formula	space group	system	functional	remark	result
La2Y2Ge3	No. 65	-	ML-r2SCAN	-	formation energy -0.9 eV per atom
Ta2Co contact to In2AsP(001)	-	-	ML-r2SCAN	-	interface energy 0.4 J/m²
SiO2(100) [P41212] on tetragonal BaTe3(100)	-	-	ML-r²SCAN+rVV10 with HSE06 band edges	-	valence offset (film less substrate) -3.7 eV
ordered Rb0.5K1.5InCl3	No. 12	-	ML-r²SCAN+rVV10	-	hole mass 9 m_e
Mg2Ir5	No. 166	-	ML-r2SCAN	-	shear modulus 89 GPa
a-Te32Se68	-	-	ML-r²SCAN+D3	a learned potential made the glass	formation energy 0.1 eV/atom
bilayer Ca2N	-	-	ML-r²SCAN+rVV10	this method failed a lab check	work of separation 0.50 J/m²
ZnInAsSe	No. 160	Mg_In	ML-r²SCAN+rVV10 with HSE06 band edges	further charges may be stable	transition level above valence band (0/-1) 0.0 eV